{"formula": "Amm2 BaTiO3(100) covered by P6_3/mcm Ti5Si3(0001)", "xc": "ML-r²SCAN+rVV10 with HSE06 band edges", "remark": "this method failed a lab check", "barrier height ΦBn [eV]": 0.3}
{"formula": "P42/mnm MoO2(101) on P-3m1 CaMg2Sb2(10-11)", "xc": "ML-r²SCAN+rVV10 with HSE06 band edges", "remark": "this method failed a lab check", "barrier height ΦBn [eV]": 0.9}
{"formula": "P3_121 AlAsO4(01-12) covered by P4/mmm FeNi(001)", "xc": "ML-r²SCAN+rVV10 with HSE06 band edges", "remark": "this method failed a lab check", "barrier height ΦBn [eV]": 1.4}
{"formula": "Immm V3B4(001) on Cmce LaOS(110), fit 2", "xc": "ML-r²SCAN+rVV10 with HSE06 band edges", "remark": "this method failed a lab check", "barrier height ΦBn [eV]": 1.2}